Estimated by a model fitted to DFT

When CaAgAs (10-10) with a CuAu (110) overlayer is calculated with ML-r2SCAN+rVV10 (remark: this method failed a lab check: work of separation), the ideal work of separation is 2.3 J/m2.

When R-3c Ni3C(01-12) on Fm-3m SrCl2(110) is calculated with ML-r2SCAN+rVV10 (remark: this method failed a lab check: work of separation), the ideal work of separation is 0.9 J/m2.

We ran ML-r2SCAN+rVV10 on V (110) with a LaMg (100) overlayer and found that its ideal work of separation is 2.6 J/m2.

When Mg2Ge (110) with a SiC (110) [F-43m] overlayer is calculated with ML-r2SCAN+rVV10, the ideal work of separation is 2.3 J/m2.

When Sr2Nb5O9 (001) with a Pt (111) overlayer is calculated with ML-r2SCAN+rVV10, the ideal work of separation is 2.2 J/m2.

When TlErS2 (0001) with a Ba3P4 (010) overlayer is calculated with ML-r2SCAN+rVV10, the ideal work of separation is 0.5 J/m2.

We ran ML-r2SCAN+rVV10 on HfIr3 (100) with a Zr5Te4 (110) overlayer and found that its ideal work of separation is 2.8 J/m2.

We ran ML-r2SCAN+rVV10 on Al (100) with a PtGe2 (010) overlayer and found that its ideal work of separation is 2 J/m2.

We ran ML-r2SCAN+rVV10 on ScPdSb (110) with an YF3 (010) overlayer and found that its ideal work of separation is 0.8 J/m2.

We ran ML-r2SCAN+rVV10 on TiSb2 (110) with a Ta2C (10-10) overlayer and found that its ideal work of separation is 3.4 J/m2.

When Ni2Si (001) with a PdCu3 (100) overlayer is calculated with ML-r2SCAN+rVV10, the ideal work of separation is 3.6 J/m2.

When MgTe (10-10) with a NbRu (101) overlayer is calculated with ML-r2SCAN+rVV10 (remark: this method failed a lab check: work of separation), the ideal work of separation is 1.6 J/m2.

When CoPt (001) with a Cu (100) overlayer is calculated with ML-r2SCAN+rVV10, the ideal work of separation is 3.6 J/m2.

We ran ML-r2SCAN+rVV10 on P2/c InTaO4(010) on P2/c InNbO4(010) and found that its ideal work of separation is 2.2 J/m2.

When Sc5Ge3 (10-10) with a Nb3S4 (10-10) overlayer is calculated with ML-r2SCAN+rVV10, the ideal work of separation is 2.4 J/m2.

We ran ML-r2SCAN+rVV10 on TaIr3 (110) with a LaPt2 (110) overlayer and found that its ideal work of separation is 4.6 J/m2.

When I4/mmm TiGa3(112) on C2/c Y2MoO6(100) is calculated with ML-r2SCAN+rVV10 (remark: this method failed a lab check: work of separation), the ideal work of separation is 1.5 J/m2.

We ran ML-r2SCAN+rVV10 on Fd-3m SrPd2(111) on I41/amd YSi2(001) and found that its ideal work of separation is 2.4 J/m2.

We ran ML-r2SCAN+rVV10 on AlSb (110) with a Mn2Au (001) overlayer (remark: this method failed a lab check: work of separation) and found that its ideal work of separation is 2 J/m2.

We ran ML-r2SCAN+rVV10 on Pnma NiSi(001) on I4/mmm RbAgO(110) (remark: this method failed a lab check: work of separation) and found that its ideal work of separation is 1.1 J/m2.

We ran ML-r2SCAN+rVV10 on P63/mmc PtSb(10-10) on Pm-3m ScAl3(110) and found that its ideal work of separation is 2.3 J/m2.

When Na2O (111) with a Ti5Si4 (100) overlayer is calculated with ML-r2SCAN+rVV10 (remark: this method failed a lab check: work of separation), the ideal work of separation is 1.6 J/m2.

When NaF (100) with a TiTe2 (0001) overlayer is calculated with ML-r2SCAN+rVV10 (remark: this method failed a lab check: work of separation), the ideal work of separation is 0.2 J/m2.

When I4/mcm Fe2B(001) on Fm-3m Ag(110) is calculated with ML-r2SCAN+rVV10, the ideal work of separation is 2.4 J/m2.

We ran ML-r2SCAN+rVV10 on Im-3m Nb(110) on Pa-3 RuTe2(110) (remark: this method failed a lab check: work of separation) and found that its ideal work of separation is 3 J/m2.

When Nb3Au (110) with a ThTe (110) overlayer is calculated with ML-r2SCAN+rVV10, the ideal work of separation is 2.8 J/m2.

We ran ML-r2SCAN+rVV10 on BaMg2P2 (0001) with a Li2PdO2 (001) overlayer and found that its ideal work of separation is 1.3 J/m2.

We ran ML-r2SCAN+rVV10 on Fm-3m Pb(100) on Im-3m V(100) and found that its ideal work of separation is 2.2 J/m2.

We ran ML-r2SCAN+rVV10 on CrCl3 (0001) with a 4H SiC (0001)A overlayer and found that its ideal work of separation is 0.4 J/m2.

We ran ML-r2SCAN+rVV10 on R-3m Sr2NI(0001) on R-3m Cs2O(0001) and found that its ideal work of separation is 0.3 J/m2.

We ran ML-r2SCAN+rVV10 on Pt (001) in contact with scheelite-structured PbWO4 (001) (remark: this method failed a lab check: a work of adhesion's change between two substrates) and found that its ideal work of separation is 0.8 J/m2.

We ran ML-r2SCAN+rVV10 on Bi2Se3 (0001) with a KNdS2 (0001) overlayer and found that its ideal work of separation is 0.3 J/m2.